## Ca<sub>2</sub>La<sub>2</sub>Co<sub>3</sub>Ni (P-4m2)
ML-DFT (r2SCAN) results
C44: 19.1 GPa

## LaTe<sub>2</sub>O (Cmcm)
ML-r²SCAN+rVV10 results
C44: 15.1 GPa

## Hf<sub>3</sub>TaTiV<sub>3</sub>W<sub>4</sub> (C2/m)
ML-DFT (r2SCAN) results
C44: 65.8 GPa

## SrRhIrSi<sub>2</sub> (I-4m2)
ML-DFT (r2SCAN) results
C44: 80.3 GPa

## Ti<sub>3</sub>Ni<sub>8</sub>In (R3m)
ML-DFT (r2SCAN) results
C44: 76.3 GPa

## LiVCu₄Ni₃O₉ (P2₁/m)
ML-DFT (r2SCAN) results
C44: 38.8 GPa

## Al<sub>2</sub>BiSb (P-4m2)
ML-r²SCAN+rVV10 results
C44: 36.6 GPa

## K<sub>2</sub>Na<sub>3</sub>Pd<sub>2</sub>RhF<sub>12</sub> (P2/m)
ML-DFT (r2SCAN) results
C44: 18.3 GPa

## La<sub>3</sub>V<sub>12</sub>Ga<sub>3</sub>Ge<sub>3</sub>C<sub>8</sub> (I-42m)
ML-DFT (r2SCAN) results
C44: 83.1 GPa

## SrCaGa4Cu4S4O8 (P1)
ML-r²SCAN+rVV10 results
C44: 25.2 GPa

## Hf<sub>2</sub>Pt<sub>9</sub>Ga (P4/mmm)
ML-DFT (r2SCAN) results
C44: 115.6 GPa

## Ba<sub>2</sub>Mo<sub>2</sub>C<sub>5</sub> (C2/m)
ML-DFT (r2SCAN) results
C44: 43.3 GPa

## YIrF7 (P21/c)
ML-DFT (r2SCAN) results
C44: 45.9 GPa

## ZnRh<sub>6</sub>Sn<sub>3</sub>Si (P-6m2)
ML-DFT (r2SCAN) results
C44: 69.4 GPa

## Ti<sub>3</sub>TaO<sub>2</sub> (Cmcm)
ML-DFT (r2SCAN) results
C44: 96.2 GPa

## Y<sub>6</sub>InGe<sub>2</sub>Se<sub>3</sub> (C2/m)
ML-r²SCAN+rVV10 results
C44: 56.0 GPa

## Ni5O8 (C2/m)
ML-r²SCAN+U results
C44: 89.4 GPa

## BrCuSi (Pnma)
ML-DFT (r2SCAN) results
C44: 14.1 GPa

## BeAlPTe (R3m)
ML-DFT (r2SCAN) results
C44: 45.2 GPa

## EuNi<sub>2</sub> (Imma)
ML-DFT (r2SCAN) results
C44: 38.5 GPa

## ScRh2B2C (I4/mmm)
ML-DFT (r2SCAN) results
C44: 35.7 GPa

## YTc (R-3m)
ML-r²SCAN+rVV10 results
C44: 20.2 GPa

## SiGeF6 (P2/c)
ML-r²SCAN+rVV10 results
C44: 17.5 GPa

## Sc2Co2Pt (C2/c)
ML-DFT (r2SCAN) results
C44: 42.6 GPa

## Mg<sub>2</sub>Ni<sub>3</sub>In<sub>2</sub> (R3m)
ML-DFT (r2SCAN) results
C44: 43.8 GPa

## Cr4Sn2P5 (P-31m)
ML-DFT (r2SCAN) results
C44: 43.8 GPa

## Fe<sub>2</sub>Cu (P-3m1)
ML-DFT (r2SCAN) results
C44: 50.0 GPa

## Sr2CaSb2P2O13 (P21/c)
ML-DFT (r2SCAN) results
C44: 45.9 GPa

## Ba7Pd17Si12 (C2/m)
ML-DFT (r2SCAN) results
C44: 32.7 GPa

## ScRhPtZn (I-4m2)
ML-DFT (r2SCAN) results
C44: 85.5 GPa

## HfBSe (R-3m)
ML-r²SCAN+rVV10 results
C44: 21.0 GPa

## Mg<sub>2</sub>AgTi (Pbam)
ML-DFT (r2SCAN) results
C44: 46.8 GPa